| crystal | theory | interfacial energy [J m⁻²] |
|---|---|---|
| InGaAs2(001) contacted by ScB2 | ML-r²SCAN | 0.85 |
| HfGe2 on CdSe(0001) | ML-r²SCAN | -0.51 |
| BAs(110) contacted by ScRu | ML-r²SCAN | -0.24 |
| Pt7Cu on AlN(10-10) | ML-r²SCAN | 1.98 |
| O-terminated diamond(001) contacted by AuPb2 | ML-r²SCAN | -1.42 |
| ZnO(0001) contacted by Zr5Ge3 | ML-r²SCAN | -2.73 |
| ZnSe(001) contacted by Hf5Ge3 | ML-r²SCAN | 0.11 |
| IrSi on β-Ga2O3(-201) | ML-r²SCAN | 0.62 |